Surrogate-model predictions

## germanium, +1 state of vacancy-assisted Mn on Ge sites (with V_Ge)
ML-predicted r2SCAN results
long-range migration barrier: 1.01 eV

## Au (space group Fm-3m), zirconium hopping via vacancies, fcc, on Au's site, paired with a vacancy of Au
ML-estimated r2SCAN results
long-range migration barrier: 1.02 eV

## GeO2 (space group P42/mnm), Pt migration by the interstitial mechanism, rutile, charge 0
surrogate r2SCAN results
long-range migration barrier: 0.78 eV

## YOF (space group R-3m), migration of interstitial B, rhombohedral, charge +1
ML-estimated HSE06 results
migration barrier: 1.06 eV

## Si, Br_Si–V_Si complex with charge -1, diamond-cubic
surrogate HSE06 results
diffusion barrier: 1.75 eV

## bulk 2H-WSe2, mobile interstitial B, q = +3
ML-estimated HSE06 results
activation energy for migration: 1.08 eV

## GaSb (space group F-43m), zirconium migration by the interstitial mechanism, zinc-blende, charge +2
estimated r2SCAN results
hopping barrier for long-range diffusion: 1.52 eV

## ZnTe (space group F-43m), Br on interstitial sites [+1], zinc-blende
estimated r2SCAN results
kinetic barrier to long-range diffusion: 0.65 eV

## LaAlO3 (space group R-3c), S migration by the interstitial mechanism, rhombohedral, charge -2
estimated HSE06 results
migration barrier: 1.26 eV

## α-quartz SiO2, diffusing Zr interstitials [0]
ML-HSE06 results
migration enthalpy: 0.91 eV

## zinc-blende ZnS, Ru_i carrying total charge +1
ML-estimated HSE06 results
activation energy for migration: 0.77 eV

## cubic BN, vacancy-mediated Ca_B (V_B partner) [-4]
ML-r2SCAN results
migration barrier: 3.48 eV